A fitted model's guesses for real and hypothetical materials (not calculations):

Formula	Space group	System	Functional	Remark	(0/−1) defect level above the top of the valence band [eV]
ZrSrTeO$_6$	P$\bar{1}$	Sr-on-Te antisite defect (SrTe)	ML-r2SCAN+rVV10 with HSE06 band edges	further charges may be stable	1.6
AlSnSbO6	P-31c	Al on O's site	ML-r2SCAN with HSE06 band edges	further charges may be stable	3.6
magnesium oxalate (MgC$_2$O$_4$)	Pmna	Cl-on-O substitution (ClO)	ML-DD-RSH-CAM	further charges may be stable	7.1
Ra$_2$GdTaO$_6$ (radium gadolinium tantalum oxide)	Pmmn	Ag-on-Ra substitution (AgRa)	ML-r2SCAN with HSE06 band edges	further charges may be stable	1.1
barium yttrium tantalate (Ba$_2$YTaO$_6$)	P2$_1$/c	K-on-Ba substitution (KBa)	ML-r2SCAN with HSE06 band edges	further charges may be stable	0.9
Sn$_2$Zn$_2$As$_3$P	C2	Gd-on-Zn substitution (GdZn)	ML-DD-RSH-CAM	further charges may be stable; 4f levels left out	1.3
diopside-type MgCaGe$_2$O$_6$	-	Li-on-Ca substitution (LiCa)	ML-r2SCAN with HSE06 band edges	further charges may be stable	1.5
strontium pyrovanadate (Sr$_2$V$_2$O$_7$)	C2/m	Mn-on-vanadium substitution (Mn$_{V}$)	ML-HSE06	further charges may be stable	2.7
Mn$_3$Al$_2$Ga$_4$Se$_{12}$ (manganese aluminum gallium selenide)	C2/c	Sn-on-Ga substitution (SnGa)	ML-r2SCAN+rVV10 with HSE06 band edges	further charges may be stable	1.3
Rb$_2$PdF$_6$ (rubidium palladium fluoride)	Fm$\bar{3}$m	H interstitial defect (H$_{i}$)	ML-DD-RSH-CAM	further charges may be stable	6.8
CdMgGe2P4	I-4	Li on Mg's site	ML-r2SCAN with HSE06 band edges	further charges may be stable	0.0
C7H5Br2NS	P21/c	Au on Br's site	ML-r2SCAN+rVV10 with HSE06 band edges	further charges may be stable	2.6
C$_{10}$H$_{10}$ClN$_3$O$_2$S	Cmc2$_1$	Al-on-S substitution (AlS)	ML-HSE06	further charges may be stable	2.4
SrLaLiSe2S	Fdd2	N on S's site	ML-r2SCAN+rVV10 with HSE06 band edges	further charges may be stable	0.9
cubic dicalcium germanide	-	Li-on-Ca substitution (LiCa)	ML-r2SCAN with HSE06 band edges	further charges may be stable	0.1
Al$_2$SrSb$_2$O$_7$	R32	N-on-O substitution (NO)	ML-DD-RSH-CAM	further charges may be stable	3.0